Calculated results with some random noise added

When an interstitial H atom immediately neighbouring a vacancy on the N sublattice in bulk hexagonal BN is calculated with approximate HSE06, the binding energy with the Fermi level at mid-gap is 2.69 eV.
We ran approximate r2SCAN on the interstitial B atom carrying total charge +3 in CdTe (space group F-43m) (zinc-blende) and found that its rate-limiting migration barrier (in all three dimensions) is 1.32 eV.
When aluminum in place of one tin atom paired with nitrogen replacing an oxygen atom in rutile SnO2 is calculated with approximate HSE06, the complex binding energy with E_F at the conduction band's bottom is -0.22 eV.
When substitutional W on the Zr sublattice in baddeleyite (ZrO2) is calculated with approximate HSE06, the +1/0 level, VBM-referenced is 3.39 eV.
We ran approximate HSE06 on Zr on Al's site next to interstitial H in α-Al2O3 (space group R-3c) and found that its +2/0 level below the conduction band minimum is 4.41 eV.
When a complex of a C_Ga substitution and a H interstitial in wurtzite GaN (space group P63mc) is calculated with approximate HSE06, the transition level above valence band (+2/0) is 2.62 eV.
We ran approximate HSE06 on a Sc_Hf substitution paired with an Y_Hf substitution in monoclinic HfO2 (remark: the host may rearrange around Sc_Hf–Y_Hf(+2); the host may rearrange around Sc_Hf–Y_Hf(+1)) and found that its transition level above valence band (+2/+1) is 0.44 eV.
When the Mg_Hf-Mg_Hf complex in HfZrO4 (space group Pc) (an ordered alloy) is calculated with approximate HSE06 (remark: the host may rearrange around Mg_Hf–Mg_Hf(0); the host may rearrange around Mg_Hf(0)), the neutral-state association energy is 1.74 eV.
When the Mg_In-Mg_In pair in bixbyite In2O3 is calculated with approximate HSE06 (remark: the host may rearrange around Mg_In–Mg_In(+1); the host may rearrange around Mg_In(+1)), the energy released by the reaction Mg_In(0) + Mg_In(+1) → Mg_In–Mg_In(+1) is 1.33 eV.
When the C_S-Nb_W pair in 2H-WS2 (space group P63/mmc) is calculated with approximate HSE06, the energy lowering upon pairing, C_S(-1) + Nb_W(-1) → C_S–Nb_W(-2) is -0.58 eV.
When Pt on Si's site next to interstitial F in silicon is calculated with approximate HSE06 (remark: at or just beyond a band edge in HSE06), the -1/-2 level, VBM-referenced is 1.58 eV.
We ran approximate HSE06 on Be on Al's site next to C on N's site in wurtzite AlN (space group P63mc) and found that its complex binding energy, Be_Al(0) + C_N(0) → Be_Al–C_N(0) is 1.26 eV.
We ran approximate HSE06 on S occupying one C site and a single B atom replacing C side by side in 4H-SiC (space group P63mc) and found that its binding energy of the pair in charge state 0 is 0.59 eV.
When the Zn_In-V_In complex in zinc-blende InP is calculated with approximate HSE06 (remark: Zn_In–v_In(0) can rearrange into a lower defect; the host may rearrange around Zn_In–v_In(0); Zn_In–v_In can rearrange into a lower defect; v_In(0) can rearrange into a lower defect; the host may rearrange around v_In(0); v_In can rearrange into a lower defect), the E_B (neutral) is 1.85 eV.
When interstitially diffusing Ge with charge +2 in fluorite CaF2 is calculated with approximate r2SCAN (remark: r2SCAN's barrier changed by -0.34 eV from the smaller supercell to the larger, so it may not be converged in the cell's size), the migration energy (in all three dimensions) is 1.74 eV.
When N on Ge's site next to Si on Ge's site in germanium is calculated with approximate HSE06, the ε(+1/0) referenced to the valence band edge is -0.49 eV.
When Pd migration by the interstitial mechanism in ZnS (space group F-43m) (zinc-blende, charge 0) is calculated with approximate r2SCAN, the migration enthalpy (in all three dimensions) is 0.62 eV.
We ran approximate HSE06 on a vacant Se site beside N substituting for Se in bulk 2H-WSe2 (remark: N_Se–v_Se(-2) has its parts in two layers) and found that its binding energy (positive if they attract) (N_Se(-1) + v_Se(-1) → N_Se–v_Se(-2)) is -0.06 eV.
We ran approximate HSE06 on a H interstitial next to an extra, interstitial H atom in rutile GeO2 and found that its binding energy (positive if they attract) (H_i(+1) + H_i(+1) → H_i–H_i(+2)) is -0.36 eV.
When substitutional Ga on the As site in the first coordination shell of the Li interstitial in zinc-blende GaAs is calculated with approximate HSE06, the equilibrium binding energy at mid-gap is 0.88 eV.
When interstitial F next to interstitial H in α-quartz SiO2 is calculated with approximate HSE06 (remark: F_i can rearrange into a lower defect), the fixed-charge binding energy for F_i(-1) + H_i(-1) → F_i–H_i(-2) is -0.19 eV.
We ran approximate HSE06 on a complex of a C_S substitution and a F_S substitution in molybdenite (MoS2) (space group P63/mmc) and found that its binding energy for E_F pinned at the conduction band's bottom is 0.77 eV.
We ran approximate HSE06 on the P_Si-O_i complex in zinc-blende SiGe (an ordered alloy) (remark: P_Si–O_i(+1) can rearrange into a lower defect; P_Si(+1) can rearrange into a lower defect) and found that its Fermi-level-dependent binding energy at the valence band's top is 0.24 eV.
When the P_Si-Si_N pair in beta-Si3N4 is calculated with approximate HSE06 (remark: some electrons of P_Si–Si_N(-4) may be the host's own; P_Si–Si_N(-4) may not be converged; P_Si–Si_N can rearrange into a lower defect; the host may rearrange around P_Si–Si_N(-4); some electrons of P_Si(-3) may be the host's own), the charge-conserving binding energy for P_Si(-3) + Si_N(-1) → P_Si–Si_N(-4) is 2.5 eV.